These calculated values have been blurred a little, so none is exact

- monoclinic HfO2, Cu interstitial and Al substituting for Hf side by side: approximate HSE06 binding energy (positive if they attract) (Al_Hf(-1) + Cu_i(+1) → Al_Hf–Cu_i(0)) 1.49 eV
- 4H-SiC, F on C's site next to Ge on Si's site: approximate HSE06 binding energy (positive if they attract) (Fermi level at mid-gap) 0.81 eV